At the ML-r2SCAN with HSE06 band edges level, a missing Si atom (v(Si)) in orthorhombic Hf2ThSi9O24 (No. 71) (remark: further charges may be stable) shows a (+1/0) donor level above the valence band of 1.31 eV. According to ML-DFT-HSE06, C on N's site in Sr7SnN6 (Pbcn) (remark: further charges may be stable) has a (+1/0) donor level above the valence band of 0.80 eV. At the ML-r2SCAN with HSE06 band edges level, a missing Bi atom (v(Bi)) in monoclinic Tl5BiMo4O16 (No. 15) (remark: further charges may be stable) shows a (+1/0) donor level above the valence band of 1.06 eV. According to ML-r2SCAN+rVV10 with HSE06 band edges, Ho replacing Ag in In₃AgP₂Se₂ (P4̄m2) (remark: further charges may be stable; 4f levels left out) has a (+1/0) donor level above the valence band of 0.94 eV. According to ML-r2SCAN with HSE06 band edges, N on O's site in Mg2GeO4 (Fd-3m) (remark: further charges may be stable) has a (+1/0) donor level above the valence band of 1.69 eV. According to ML-r2SCAN+rVV10 with HSE06 band edges, an Al-on-Zn antisite defect (Al(Zn)) in rhombohedral ZnAlSbTe (No. 160) (remark: further charges may be stable) has a (+1/0) donor level above the valence band of 1.91 eV. At the ML-r2SCAN with HSE06 band edges level, I at the Te position (I(Te)) in orthorhombic FeTe2 (No. 58) (remark: further charges may be stable) shows a (+1/0) donor level above the valence band of 0.63 eV. At the ML-r2SCAN+rVV10 with HSE06 band edges level, an As-on-Fr antisite defect (As(Fr)) in orthorhombic Fr2SnAs2 (No. 72) (remark: further charges may be stable) shows a (+1/0) donor level above the valence band of 0.26 eV. According to ML-r2SCAN with HSE06 band edges, W at the Nb position (W(Nb)) in rhombohedral Ca2LaNbO6 (No. 146) (remark: further charges may be stable) has a (+1/0) donor level above the valence band of 4.01 eV. According to ML-r2SCAN+rVV10 with HSE06 band edges, Si at the Al position (Si(Al)) in chalcopyrite LiAlTe2 (remark: further charges may be stable) has a (+1/0) donor level above the valence band of 1.90 eV. At the ML-DFT-HSE06 level, a Hg self-interstitial (Hg(i)) in tetragonal Hg3SiO5 (No. 129) (remark: further charges may be stable) shows a (+1/0) donor level above the valence band of 1.66 eV. At the ML-r2SCAN with HSE06 band edges level, Si on Al's site in InAlN2 (Pna21) (remark: further charges may be stable) shows a (+1/0) donor level above the valence band of 2.72 eV. At the ML-r2SCAN with HSE06 band edges level, Nb at the Pd position (Nb(Pd)) in monoclinic RbKPdTeO5 (No. 12) (remark: further charges may be stable) shows a (+1/0) donor level above the valence band of 2.33 eV. According to ML-r2SCAN with HSE06 band edges, Cl at the O position (Cl(O)) in orthorhombic LaYO3 (No. 62) (remark: further charges may be stable) has a (+1/0) donor level above the valence band of 5.21 eV. At the ML-r2SCAN with HSE06 band edges level, a missing O atom (v(O)) in tetragonal ordered Mg0.75Zn0.25O (No. 123) (remark: further charges may be stable) shows a (+1/0) donor level above the valence band of 2.51 eV. At the ML-DD-RSH-CAM level, S at the F position (S(F)) in tetragonal MgF2 (No. 136) (remark: further charges may be stable) shows a (+1/0) donor level above the valence band of 5.51 eV. According to ML-r2SCAN with HSE06 band edges, Al at the Mg position (Al(Mg)) in rhombohedral MgCN2 (No. 166) (remark: further charges may be stable) has a (+1/0) donor level above the valence band of 3.61 eV. According to ML-DFT-HSE06, Nd at the Ca position (Nd(Ca)) in orthorhombic Ca2Sb2O7 (No. 74) (remark: further charges may be stable; 4f levels left out) has a (+1/0) donor level above the valence band of 3.80 eV. According to ML-DFT-HSE06, the Li interstitial (Li(i)) in orthorhombic AgInO2 (No. 33) (remark: further charges may be stable) has a (+1/0) donor level above the valence band of 0.91 eV. At the ML-DD-RSH-CAM level, a missing N atom (v(N)) in cubic GaN (No. 216) (remark: further charges may be stable) shows a (+1/0) donor level above the valence band of 3.36 eV. According to ML-DD-RSH-CAM, Si at the In position (Si(In)) in monoclinic Ag2In2O3S (No. 5) (remark: further charges may be stable) has a (+1/0) donor level above the valence band of 1.39 eV. According to ML-r2SCAN with HSE06 band edges, F at the Te position (F(Te)) in chalcopyrite CuInTe2 (remark: further charges may be stable) has a (+1/0) donor level above the valence band of 0.64 eV. At the ML-r2SCAN with HSE06 band edges level, a Pd-on-Mo antisite defect (Pd(Mo)) in trigonal BaPdMoO6 (No. 149) (remark: further charges may be stable) shows a (+1/0) donor level above the valence band of 0.78 eV. According to ML-DFT-HSE06, an O self-interstitial (O(i)) in monoclinic ZnSiO3 (No. 15) (remark: further charges may be stable) has a (+1/0) donor level above the valence band of 1.08 eV.